Properties predicted by machine learning for real and hypothetical materials (not calculations).

Calculations on R-3m LiPb(10-11) on Imma Zn2SnO4(001) [spinel (100)] with ML-r²SCAN+rVV10 with HSE06 band edges (remark: this method failed a lab check) yield an n-type Schottky barrier height of -0.13 eV.